Values estimated by a neural network for real and hypothetical materials

Within an ML model of a dielectric-dependent hybrid with spin–orbit coupling, the Pb0.5Ca0.5TiO3–SrTiO3 heterointerface, coherently strained to (001)-oriented Sr0.5Pb0.5SnO3 (remark: this method failed a lab check) is found to have a conduction-band offset (SrTiO3 minus Ca0.5Pb0.5TiO3) of 0.10 eV. Within ML-r2SCAN, a largely disordered Al3Ir electrode on a-Al2O3 (remark: a learned potential made the glass) is found to have an ideal work of separation with unrelaxed surfaces of 2.31 J/m2. BaSr4O5 (P21) was studied in ML-r2SCAN, where its static dielectric constant ε0 equals 21.2. MgSiSe3 (#14) was studied in ML-r2SCAN, where its r2SCAN electronic dielectric constant equals 5.39. Within ML-r2SCAN+rVV10, the CaCl2(H2O)2 bilayer (remark: this method failed a lab check) is found to have an ideal work of separation of 0.410 J/m2. Within ML-r2SCAN+rVV10, amorphous (GeO2)0.46(SrO)0.32(SiO2)0.22 (remark: a learned potential made the glass) is found to have a Young modulus of 60 GPa. Within ML-r2SCAN+rVV10, cubic NaCl(100) deposited on cubic AlAs(110) (remark: this method failed a lab check) is found to have a work of separation W_sep of 0.27 J/m2. Within ML-HSE06, K3H4Gd7SnO16 (#160) (remark: without LO-TO splitting) is found to have a highest phonon wavenumber at q = 0 (without LO–TO splitting) of 3082 cm-1. Within ML-r2SCAN, amorphous Fe55Co22W6B17 (at.%) (remark: a learned potential made the glass) is found to have a mass density of 8.70 g/cc. Sr2Sn(OH)8 (#14) was studied in ML-r2SCAN (remark: without LO-TO splitting), where its highest phonon wavenumber at q = 0 (without LO–TO splitting) equals 3775 cm-1. SrSc2SiO6 (#2) was studied in ML-r2SCAN, where its E_f equals -3.51 eV atom⁻¹. Within ML-r2SCAN, Ti2SrN (#166) is found to have an estimated band gap of 0.00 eV. Within ML-r2SCAN, a (110)-oriented Hf3Ta2Ga2Si surface (#63) is found to have a vacuum work function of 4.02 eV. Ba migration by the interstitial mechanism in BaGe4O9 (P321) (charge: 2, path: the easiest) was studied in ML-HSE06 on a learned potential's paths, where its diffusion energy barrier equals 0.98 eV. Within ML-HSE06 with spin–orbit coupling, the In0.375Al0.375Ga0.25P–In0.125Al0.75Ga0.125P0.8125Sb0.1875 heterointerface, coherently strained to (001)-oriented GaAs (remark: this method failed a lab check) is found to have a valence-band offset (In0.375Al0.375Ga0.25P minus In0.125Al0.75Ga0.125P0.8125Sb0.1875) of -0.28 eV. the Bi(01-12)/1L BiOBr junction was studied in ML-r2SCAN+rVV10 with HSE06 band edges (remark: this method failed a lab check), where its Schottky barrier height for electrons equals -0.34 eV. Within ML-r2SCANh, C3H3N7O3 (#136) is found to have a static dielectric constant ε0 of 3.68. Within ML-r2SCAN, BeZnGe2Sb2P2 (I-42d) is found to have a r2SCAN electronic dielectric constant of 13.4. ZrIr2 on InGaAs2(001) was studied in ML-r2SCAN with HSE06 band edges (remark: this method failed a lab check), where its Schottky barrier height for electrons equals -0.14 eV. Within ML-r2SCAN, a Ni3Ag electrode on a-HfO2 (remark: a learned potential made the glass) is found to have an ideal work of separation with unrelaxed surfaces of 1.10 J/m2. Ba3Pt2Au3Bi (#189) was studied in ML-PBEsol, where its shear modulus μ equals 22.3 GPa. a (001)-oriented Ti3PbC surface (#63) was studied in an ML model of the study of adsorption in HSE06 (starting from r2SCAN's structures), where its CO adsorption energy (HSE06) equals -3.19 eV. Within ML-HSE06, KCdZnBr5 (#15) is found to have an estimated band gap of 3.99 eV. Within ML-r2SCAN, LiPaWO6 (#146) is found to have a static dielectric constant ε0 of 33.3. Within ML-r2SCAN+rVV10, the Nb3SCl7 bilayer (remark: this method failed a lab check) is found to have an ideal work of separation of 0.240 J/m2. Within ML-HSE06, a (001)-oriented Bi3PS3 surface (#11) (from the bulk band edges) is found to have an ionization potential (IP) of 5.28 eV. Within ML-r2SCAN, Na2HfS3 (#71) is found to have a hole mass of 0.79 mₑ. RbBaNpVS8 (#2) was studied in ML-r2SCAN+rVV10, where its estimated band gap equals 0.77 eV. the InAs–In0.25Al0.25Ga0.5Sb heterointerface, coherently strained to (110)-oriented In0.125Ga0.875Sb was studied in ML-HSE06 with spin–orbit coupling (remark: this method failed a lab check), where its conduction-band offset (In0.25Al0.25Ga0.5Sb minus InAs) equals 1.17 eV. Interstitial O in MgSi(BO3)2 (R-3) (in the growth that favours it most) was studied in ML-r2SCAN with HSE06 band edges (remark: further charges may be stable), where its formation energy with the Fermi level at midgap equals 4.06 eV. P63/mmc Ti2AlN(0001) on P-3m1 CaMg2Bi2(0001) was studied in ML-r2SCAN+rVV10 with HSE06 band edges (remark: this method failed a lab check), where its Schottky barrier height for electrons equals 0.14 eV. Within ML-r2SCAN+rVV10, Zn4MnS5 (#82) is found to have an E_f of -0.98 eV atom⁻¹.